formula & symmetry & case & theory & remark & result \\
\hline
AgNd3P2Se2 & P21 & Ag and Nd on each other's sites, charge: 0 & ML-r²SCAN+rVV10 & - & defect formation energy E$_{form}$ of a closely spaced antisite pair 2.5 eV \\
amorphous germanium strontium oxide (Sr/(Ge+Sr) = 0.3) & - & - & ML-HSE06 & a learned potential made the glass & estimated E$_{g}$ including tail states 4.5 eV \\
a-Se-As-Sb (5 at.% As and 5 at.% Sb, balance Se) & - & - & ML-r²SCAN+D3 & a learned potential made the glass & ΔE$_{f}$ 0.1 eV/atom \\
SrPt3S6 & Cmmm & - & ML-r²SCAN+rVV10 & - & modulus of rigidity 35 GPa \\
InAl$_{7}$Sb$_{8}$ & F$\bar{4}$3m & neutral In monovacancy, In-rich & ML-r²SCAN+rVV10 & - & ΔE$_{f}$ 2.9 eV \\
AuIn$_{2}$ on an O-terminated diamond(111) substrate & - & - & ML-r²SCAN with HSE06 band edges & this method failed a lab check & Schottky barrier Φ$_{n}$ 4.1 eV \\
Ga$_{4}$Ti$_{7}$O$_{20}$(100) & C2/m & - & ML-r²SCAN & - & ionization potential 7.5 eV \\
Ti2Ge2SiTe & Cmcm & - & ML-r²SCAN+rVV10 & - & modulus of rigidity 61 GPa \\
amorphous Nb39Al27Ta20Si14 oxide & - & - & ML-r²SCAN with HSE06's shift & a learned potential made the glass; this method failed a lab check & estimated optical band gap E$_{g}$ from the Tauc plot 4.4 eV \\
Al & - & Au as a dilute alloying solute & ML-r²SCAN & - & solution energy relative to the elemental solute -0.5 eV \\
CaAgTeI & R-3m & - & ML-r²SCAN+rVV10 & - & average electron effective mass 0.3 m_0 \\
PbWO$_{4}$(001) with a K(110) overlayer & - & - & ML-r²SCAN+rVV10 & this method failed a lab check & interface separation energy 0.7 J m-2 \\